Q: What does ML-r2SCAN+rVV10 give for the Cu(111)–MoB2(10−14) interface (remark: this method failed a lab check)?
A: The separation work is 3.24 J m⁻².

Task: estimate the ML-r2SCAN+rVV10 result for the Ca(111)–ZrSi2(111) interface (remark: this method failed a lab check).
Answer: separation work 1.87 J m⁻²

Q: What does ML-r2SCAN+rVV10 give for Cd(0001) on HfC(110) (rock salt structure) (remark: this method failed a lab check)?
A: The separation work is 2.47 J m⁻².

Q: What does ML-r2SCAN+rVV10 give for Hf(0001) on NiSi(011) (MnP structure) (remark: this method failed a lab check)?
A: The separation work is 4.04 J m⁻².

Task: estimate the ML-r2SCAN+rVV10 result for the Cd(0001)–LaAlO3(11−20) interface (remark: this method failed a lab check).
Answer: separation work 0.63 J m⁻²

Q: What does ML-r2SCAN+rVV10 give for the CuPd(110)–V-terminated VB2(0001) interface (remark: this method failed a lab check)?
A: The separation work is 4.78 J m⁻².

Task: estimate the ML-r2SCAN+rVV10 result for the La(001)–Ti-terminated Ti3SiC2(0001) interface (remark: this method failed a lab check).
Answer: separation work 2.69 J m⁻²

Q: What does ML-r2SCAN+rVV10 give for the In(101)–BaO(001) interface (remark: this method failed a lab check)?
A: The separation work is 0.73 J m⁻².

Task: estimate the ML-r2SCAN+rVV10 result for the CuZn(110)–Mo-terminated MoB2(0001) interface (remark: this method failed a lab check).
Answer: separation work 3.98 J m⁻²

Task: estimate the ML-r2SCAN+rVV10 result for the Ba(110)–corundum-type Ga2O3(11−20) interface (remark: this method failed a lab check).
Answer: separation work 2.01 J m⁻²

Task: estimate the ML-r2SCAN+rVV10 result for the Au(111)–CaZrO3(001) interface (remark: this method failed a lab check).
Answer: separation work 0.84 J m⁻²

Task: estimate the ML-r2SCAN+rVV10 result for the AgMg(110)–Ca-terminated CaSnO3(010) interface (remark: this method failed a lab check).
Answer: separation work 0.95 J m⁻²

Q: What does ML-r2SCAN+rVV10 give for W(110) on Ti-ended PbTiO3(100) (tetragonal perovskite structure) (remark: this method failed a lab check)?
A: The separation work is 2.28 J m⁻².

Q: What does ML-r2SCAN+rVV10 give for the Li(110)–LaPO4(001) interface (remark: this method failed a lab check)?
A: The separation work is 0.90 J m⁻².

Task: estimate the ML-r2SCAN+rVV10 result for the Pb(111)–Mo-terminated MoC(0001) interface (remark: this method failed a lab check).
Answer: separation work 2.41 J m⁻²

Q: What does ML-r2SCAN+rVV10 give for Pt(001) on Nb2C(01−12) (anti-CdI2 structure) (remark: this method failed a lab check)?
A: The separation work is 4.88 J m⁻².

Task: estimate the ML-r2SCAN+rVV10 result for the Li(110)–SrVO3(110) interface (remark: this method failed a lab check).
Answer: separation work 1.90 J m⁻²

Task: estimate the ML-r2SCAN+rVV10 result for Nb(110) on Na2O(111) (antifluorite structure) (remark: this method failed a lab check).
Answer: separation work 0.53 J m⁻²

Q: What does ML-r2SCAN+rVV10 give for the Cu3Au(111)–ScPO4(100) interface (remark: this method failed a lab check)?
A: The separation work is 0.61 J m⁻².

Task: estimate the ML-r2SCAN+rVV10 result for the Co(0001)–V2C(110) interface (remark: this method failed a lab check).
Answer: separation work 4.20 J m⁻²

Task: estimate the ML-r2SCAN+rVV10 result for the Y(0001)–MoB(112) interface (remark: this method failed a lab check).
Answer: separation work 3.59 J m⁻²

Q: What does ML-r2SCAN+rVV10 give for the Bi(0001)–CoSi2(111) interface (remark: this method failed a lab check)?
A: The separation work is 0.97 J m⁻².

Task: estimate the ML-r2SCAN+rVV10 result for the Hf(0001)–BiOCl(001) interface (remark: this method failed a lab check).
Answer: separation work 1.35 J m⁻²

Q: What does ML-r2SCAN+rVV10 give for the CuZn(110)–NiGe(210) interface (remark: this method failed a lab check)?
A: The separation work is 2.36 J m⁻².

Task: estimate the ML-r2SCAN+rVV10 result for Sb(0001) on Sc2Si2O7(111) (thortveitite structure) (remark: this method failed a lab check).
Answer: separation work 0.29 J m⁻²

Q: What does ML-r2SCAN+rVV10 give for the TiAl(101)–Mo-terminated Mo3Si(001) interface (remark: this method failed a lab check)?
A: The separation work is 3.80 J m⁻².

Task: estimate the ML-r2SCAN+rVV10 result for Cu3Au(111) on MoSi-ended Mo5Si3(110) (W5Si3 structure) (remark: this method failed a lab check).
Answer: separation work 3.36 J m⁻²

Q: What does ML-r2SCAN+rVV10 give for the Au(111)–Ti2N(110) interface (remark: this method failed a lab check)?
A: The separation work is 3.36 J m⁻².

Q: What does ML-r2SCAN+rVV10 give for V(110) on MoN(0001) (δ-MoN structure) (remark: this method failed a lab check)?
A: The separation work is 5.82 J m⁻².

Q: What does ML-r2SCAN+rVV10 give for the Bi(0001)–SnO2(101) interface (remark: this method failed a lab check)?
A: The separation work is 0.67 J m⁻².

Task: estimate the ML-r2SCAN+rVV10 result for the Ca(001)–MgO(110) interface (remark: this method failed a lab check).
Answer: separation work 1.68 J m⁻²

Q: What does ML-r2SCAN+rVV10 give for the Ta(110)–Sc2Si2O7(111) interface (remark: this method failed a lab check)?
A: The separation work is 1.88 J m⁻².